Rough figures, taken from calculations and perturbed at random

At the approximate DFT-HSE06 level, a Sr-for-Hf substitution next to a La-for-Zr substitution in monoclinic HfZrO4 in Pc (an ordered alloy) (remark: the host may rearrange around La_Zr–Sr_Hf(+1); the host may rearrange around Sr_Hf(+1)) shows a binding energy (positive if they attract) (La_Zr(0) + Sr_Hf(+1) → La_Zr–Sr_Hf(+1)) of 0.33 eV.